{"formula": "Ge₁₆H₁₇", "sg": "No. 3", "case": "(101) surface plane", "xc": "ML-r2SCAN+rVV10", "γ_surf [J m⁻²]": 0.30}
{"formula": "Pt₅Ge₂", "sg": "No. 123", "case": "(101) surface plane", "xc": "ML-DFT (r2SCAN)", "γ_surf [J m⁻²]": 1.34}
{"formula": "RbTaN₂", "sg": "No. 33", "case": "(110) surface plane", "xc": "ML-DFT (r2SCAN)", "γ_surf [J m⁻²]": 1.36}
{"formula": "CaNdZr₂Ta₆", "sg": "No. 11", "case": "(100) surface plane", "xc": "ML-DFT (r2SCAN)", "γ_surf [J m⁻²]": 0.94}
{"formula": "SrLu₂S₄", "sg": "No. 62", "case": "(101) surface plane", "xc": "ML-DFT (r2SCAN)", "γ_surf [J m⁻²]": 0.84}
{"formula": "Sr3Ga3Si", "sg": "C2/m", "case": "(001) surface", "xc": "ML-DFT (r2SCAN)", "γ_surf [J m⁻²]": 0.58}
{"formula": "W25Mo3GeAs", "sg": "P4mm", "case": "(001) surface", "xc": "ML-DFT (r2SCAN)", "γ_surf [J m⁻²]": 0.56}
{"formula": "Sn₂TeS₃", "sg": "No. 36", "case": "(110) surface plane", "xc": "ML-r2SCAN+rVV10", "γ_surf [J m⁻²]": 0.30}
{"formula": "Zr₁₅V₃Au₂", "sg": "No. 84", "case": "(101) surface plane", "xc": "ML-DFT (r2SCAN)", "γ_surf [J m⁻²]": 1.83}
{"formula": "CoNi₅Zn₂", "sg": "No. 55", "case": "(100) surface plane", "xc": "ML-DFT (r2SCAN)", "γ_surf [J m⁻²]": 2.05}
{"formula": "Ca₄YIn₅", "sg": "No. 123", "case": "(110) surface plane", "xc": "ML-DFT (r2SCAN)", "γ_surf [J m⁻²]": 0.74}
{"formula": "Ti₄Sb₃Te", "sg": "No. 6", "case": "(101̄) surface plane", "xc": "ML-RPBE", "γ_surf [J m⁻²]": 0.62}
{"formula": "MgZn8Fe3Pd12", "sg": "P4/mmm", "case": "(001) surface", "xc": "ML-DFT (r2SCAN)", "γ_surf [J m⁻²]": 1.56}
{"formula": "MgSiB₁₂P", "sg": "No. 31", "case": "(001) surface plane", "xc": "ML-DFT (r2SCAN)", "γ_surf [J m⁻²]": 2.49}
{"formula": "SrMg₂N₂", "sg": "No. 166", "case": "(011̄5) surface plane", "xc": "ML-DFT (r2SCAN)", "γ_surf [J m⁻²]": 0.89}
{"formula": "Hf2ZrN2", "sg": "R3m", "case": "(0001) surface", "xc": "ML-DFT (r2SCAN)", "γ_surf [J m⁻²]": 2.34}
{"formula": "CaCuGe3", "sg": "Pm-3n", "case": "(211) surface", "xc": "ML-DFT (r2SCAN)", "γ_surf [J m⁻²]": 0.51}
{"formula": "Li₅SbSe₅", "sg": "No. 12", "case": "(010) surface plane", "xc": "ML-DFT (r2SCAN)", "γ_surf [J m⁻²]": 0.26}
{"formula": "Ce₃Si₆N₁₁", "sg": "No. 78", "case": "(100) surface plane", "xc": "ML-DFT (r2SCAN)", "γ_surf [J m⁻²]": 1.88}
{"formula": "Nd2BC", "sg": "C2/m", "case": "(20-1) surface", "xc": "ML-r2SCAN+rVV10", "γ_surf [J m⁻²]": 0.78}
{"formula": "BiScIn₂O₆", "sg": "No. 146", "case": "(011̄5) surface plane", "xc": "ML-DFT (r2SCAN)", "γ_surf [J m⁻²]": 1.07}
{"formula": "Ba₃SnO₄", "sg": "No. 14", "case": "(111̄) surface plane", "xc": "ML-DFT (r2SCAN)", "γ_surf [J m⁻²]": 0.47}
{"formula": "Sr3Al2As4", "sg": "C2/c", "case": "(010) surface", "xc": "ML-DFT (r2SCAN)", "γ_surf [J m⁻²]": 0.67}
{"formula": "CsLiMgH4", "sg": "P21/m", "case": "(100) surface", "xc": "ML-DFT (r2SCAN)", "γ_surf [J m⁻²]": 0.16}